None of the values below was calculated or measured; each is a machine-learned estimate of what the named method would yield. Some random noise has been added.

In the case of the F_i defect adjacent to one Nb atom in place of a host Si atom in SiGe (F-43m), the pair binding strength (energy by which the neutral pair lies below its separate neutral constituents) from ML-predicted HSE06 is 2.35 eV.
The short answer is that the ML-predicted r2SCAN+rVV10 relaxed work of separation (impurity left on the energetically preferred surface) for the interface between Ni(111) and baddeleyite-type ZrO2(111) containing an amount of Cl equivalent to 1/4 ML (remark: this method failed a lab check: a work of adhesion's change between two substrates) is 0.5 J/m².
Property: relaxed work of separation (cost per unit area of detaching the film, with the impurity on the more favourable face); system: the interface between Sn(100) and Pd2Si(11-21) (Fe2P structure) containing H at 12.2 atoms per nm² (remark: not checked against measurements); ML-predicted r2SCAN value: 0.6 J/m².
ML-predicted r2SCAN predicts the bulk-to-interface transfer energy (dopant energy at the best interface site minus that in the semiconductor) for the Hf5Si3 (Mn5Si3 type)/SiGe(110) heterointerface hosting the Ta interstitial (remark: an idealized interface) to be -1.7 eV.
Based on ML-predicted HSE06, the pairwise binding energy for the nearest-neighbour configuration of an interstitial Li atom and substitutional Cr on the Si site in Si (remark: all defects neutral) is estimated at 1.7 eV.
Density functional theory with ML-predicted r2SCAN puts the segregation energy per dopant atom for a single Sn atom replacing Si in the interfacial region of VIr (relaxed from COD 2310206)/Si(111) (remark: an idealized interface) at -0.62 eV.
The entry for the Sn(100)/MoO2(-101) (tugarinovite structure) junction incorporating 3.7e14 atoms/cm² of C (remark: not checked against measurements) records the ML-predicted r2SCAN work of separation (relaxed, with the impurity staying on whichever surface gives the lower energy) as 0.0 J/m2.
The interfacial dopant segregation energy obtained with ML-predicted r2SCAN for an interstitial vanadium atom at the HfB2/Si(001) interface (remark: an idealized interface) is -1.9 eV.
When the first-neighbour pair formed by the Ni interstitial and a single O interstitial in GaP (F-43m) (remark: all defects neutral) is treated with ML-predicted HSE06, the defect-defect binding energy is 1.0 eV.
[ML-predicted r2SCAN+rVV10] The interfacial work of separation (both surfaces relaxed, impurity retained by the one that binds it more strongly) for Ag(111) on pseudobrookite-type Ta3N5(011) with H at a coverage of 0.53 ML where the two meet (remark: this method failed its lab check) is 0.4 J/m2.
Turning to a single S atom replacing Ge immediately neighbouring a single Y atom replacing Ge in germanium, the ML-predicted HSE06 pair dissociation energy (energy needed to split the neutral pair into isolated neutral defects) amounts to 2.9 eV.
